| Compound | Symmetry | System | Functional | WF [eV] |
|---|---|---|---|---|
| Sr3Mg7Ga6Ge4Ir2 | Pmn21 | (010) surface | ML-DFT (r2SCAN) | 3.24 |